Output of a DFT surrogate for possibly hypothetical materials (not calculations):

CrMo2O6 [P42/mnm] / ML-r2SCAN+U / shear modulus of elasticity: 109 GPa
tetragonal Sn (110) contact on tetragonal La2O2Te (101) / ML-r2SCAN+rVV10 with HSE06 band edges (remark: this method failed a lab check) / n-type barrier height: 2.16 eV
junction between CaZr0.75Ti0.25O3 and SrTiO3, (001) orientation, at the in-plane lattice constant of LaAl0.5Ga0.5O3 / an ML model of a dielectric-dependent hybrid + spin-orbit coupling (remark: this method failed a lab check) / VBM of CaZr0.75Ti0.25O3 relative to SrTiO3: -0.47 eV
Rb2Mg4SiS7 [P21/m], Ca on Mg's site / ML-DD-RSH-CAM (remark: further charges may be stable) / trap level Et − Ev (0/+1): 0.76 eV
Al2SiO5 (001)–Pb (111) interface / ML-r2SCAN+rVV10 with HSE06 band edges / n-type barrier height: 3.32 eV
SrGe(AsO4)2 [C2/m, monoclinic] / ML-r²SCAN / static relative permittivity: 10.6
BeGeP2 [I-42d] / ML-r2SCAN+rVV10 / average electron effective mass: 0.38 m0
K2CaPuO6 [Fm-3m, cubic], (211) surface plane, from the bulk band edges / ML-r²SCAN / ionization potential (IP): 5.49 eV
LaNdO3/4H-SiC gate stack / ML-r2SCAN with hybrid band edges (remark: a learned potential made the glass; this method failed a lab check; 4f levels left out) / CBM of LaNdO3 relative to 4H-SiC: -0.09 eV
NiTe2/single-layer SnS contact / ML-r2SCAN+rVV10 with HSE06 band edges (remark: this method failed a lab check) / n-type barrier height: 1.24 eV
Li2PtBr4 [P4/mmm] / ML-r2SCAN+rVV10 / shear modulus of elasticity: 12.0 GPa
BaSr3Co8O16 [Pnnm] / ML-HSE06 / high-frequency dielectric constant: 4.76
a-Si64B36 (density 2.179 g/cm³) / ML-r2SCAN+rVV10 (remark: a learned potential made the glass) / Young's modulus of elasticity: 125 GPa
junction between In0.375Ga0.625Sb and GaSb, (001) orientation, at the in-plane lattice constant of In0.75Ga0.25Sb / ML-HSE06 + spin-orbit coupling (remark: this method failed a lab check) / CBM of GaSb relative to In0.375Ga0.625Sb: 0.07 eV
Li10Cd2Te3Se4 [P-3m1, trigonal] / ML-r2SCAN+rVV10 / K0: 34.2 GPa
amorphous Si11Ga89 / ML-r2SCAN+rVV10 (remark: a learned potential made the glass) / Young's modulus of elasticity: 71 GPa